## Pt3Zn4Ti7Ca8 in No. 166
ML-DFT-r2SCAN results
width of the hyperbolic frequency range: 0.000 eV

## Rh2CoMgC in No. 123
ML-DFT-r2SCAN results
width of the hyperbolic frequency range: 0.000 eV

## Sn8MgCa2 in No. 123
ML-DFT-r2SCAN results
width of the hyperbolic frequency range: 0.000 eV

## Ba3NiC3Ag3 in No. 176
ML-DFT-r2SCAN results
width of the hyperbolic frequency range: 0.007 eV

## La2Pd4MgAs3 in P-4m2
ML-DFT-r2SCAN results
width of the hyperbolic frequency range: 0.000 eV

## MoIr3In2 in No. 65
ML-DFT-r2SCAN results
width of the hyperbolic frequency range: 0.000 eV

## Au2Li3Ge4 in No. 12
ML-DFT-r2SCAN results
width of the hyperbolic frequency range: 0.000 eV

## Rh2Ti in No. 62
ML-DFT-r2SCAN results
width of the hyperbolic frequency range: 0.000 eV

## PdTiMg in No. 129
ML-DFT-r2SCAN results
width of the hyperbolic frequency range: 0.000 eV

## GaMnY in No. 62
ML-DFT-r2SCAN results
width of the hyperbolic frequency range: 0.000 eV

## IrCoNi2 in No. 123
ML-DFT-r2SCAN results
width of the hyperbolic frequency range: 0.000 eV

## In12Ge13Ir2Au6 in P3
ML-DFT-r2SCAN results
width of the hyperbolic frequency range: 0.000 eV